Q: What does ML-hybrid DFT (HSE06) give for Y₆InP₂Se₃ (C2/m)?
A: The predicted E_gap is 0.00 eV.

Task: estimate the ML-hybrid DFT (HSE06) result for LaMoO₃ (P4/mbm).
Answer: predicted E_gap 2.11 eV

Task: estimate the ML-hybrid DFT (HSE06) result for Sc₂InN₃ (Cmc2₁).
Answer: predicted E_gap 2.96 eV

Task: estimate the ML-hybrid DFT (HSE06) result for Mn8O10Cl3 (P1).
Answer: predicted E_gap 2.21 eV

Q: What does ML-PBE0 give for LiZnBO₃ (P1̄)?
A: The predicted E_gap is 6.26 eV.

Q: What does ML-hybrid DFT (HSE06) give for ordered CoSn₀.₅Ge₀.₅F₆ (P4₁)?
A: The predicted E_gap is 4.26 eV.

Task: estimate the ML-hybrid DFT (HSE06) result for Bi₈Ge₇MoTe₂₀ (Cm).
Answer: predicted E_gap 0.32 eV

Q: What does ML-hybrid DFT (HSE06) give for Be2SiC2 (P42/nmc)?
A: The predicted E_gap is 1.67 eV.

Q: What does ML-hybrid DFT (HSE06) give for TaCd6Ag4Pt2W4 (P2/m)?
A: The predicted E_gap is 0.00 eV.

Task: estimate the ML-hybrid DFT (HSE06) result for GaHg₇P₄SBr₇ (P1̄).
Answer: predicted E_gap 2.34 eV

Task: estimate the ML-hybrid DFT (HSE06) result for Ca₃PdP₂ (C2).
Answer: predicted E_gap 0.82 eV

Q: What does ML-hybrid DFT (HSE06) give for Sr₂SnTeSe₅ (P2₁/m)?
A: The predicted E_gap is 0.05 eV.

Task: estimate the ML-hybrid DFT (HSE06) result for Ca₃La₂PuN₆ (C2/m).
Answer: predicted E_gap 1.57 eV

Task: estimate the ML-hybrid DFT (HSE06) result for K8Sb3O8 (I4/mmm).
Answer: predicted E_gap 0.08 eV

Q: What does ML-hybrid DFT (HSE06) give for C14H15BrN2O (P21/c)?
A: The predicted E_gap is 3.97 eV.

Task: estimate the ML-hybrid DFT (HSE06) result for ordered Cs₃Rb₂LiSb₂.₅P₂.₅ (P1̄).
Answer: predicted E_gap 1.27 eV

Task: estimate the ML-hybrid DFT (HSE06) result for CsNaMnO₂ (Cccm).
Answer: predicted E_gap 2.91 eV

Task: estimate the ML-hybrid DFT (HSE06) result for Rb₃InV₂O₈ (P3̄m1).
Answer: predicted E_gap 5.10 eV

Task: estimate the ML-GW (G0W0 from r2SCAN) result for SrY2Ta2N6 (I4/mmm).
Answer: predicted E_gap 1.03 eV

Task: estimate the ML-hybrid DFT (HSE06) result for Cr3Se3(PSe4)2 (P21/c).
Answer: predicted E_gap 1.60 eV

Q: What does ML-GW (G0W0 from r2SCAN) give for Ag₂InNdS₄ (P3) (remark: 4f levels left out)?
A: The predicted E_gap is 2.00 eV.

Q: What does ML-hybrid DFT (HSE06) give for Hg₇CdBLu₁₅O₃₂ (R3m)?
A: The predicted E_gap is 2.75 eV.

Q: What does ML-hybrid DFT (HSE06) give for LiBa2CuP2 (P-6m2)?
A: The predicted E_gap is 0.93 eV.

Q: What does ML-hybrid DFT (HSE06) give for Ca2AgAsS4 (Fmm2)?
A: The predicted E_gap is 1.75 eV.

Q: What does ML-G0W0 with spin-orbit coupling give for Ca₃MgHf₃SnO₁₂ (P2₁)?
A: The predicted E_gap is 6.80 eV.

Q: What does ML-hybrid DFT (HSE06) give for PbZn15Nb8N24 (Pc)?
A: The predicted E_gap is 2.46 eV.

Task: estimate the ML-G0W0 with spin-orbit coupling result for Li₃PSe₄ (Pmn2₁).
Answer: predicted E_gap 3.59 eV

Q: What does ML-hybrid DFT (HSE06) give for Ba₅UCr₂HO₁₂ (C222₁)?
A: The predicted E_gap is 2.95 eV.

Q: What does ML-hybrid DFT (HSE06) give for NaLiCeCl₆ (P3̄1c)?
A: The predicted E_gap is 3.15 eV.

Task: estimate the ML-hybrid DFT (HSE06) result for TiO(SO₄) (C2/c).
Answer: predicted E_gap 4.32 eV

Task: estimate the ML-hybrid DFT (HSE06) result for CaPd₃O₄ (Pm3̄n).
Answer: predicted E_gap 0.00 eV

Task: estimate the ML-hybrid DFT (HSE06) result for Co₃Ir₂Pt₂₅Pb₅ (P4/mmm).
Answer: predicted E_gap 0.00 eV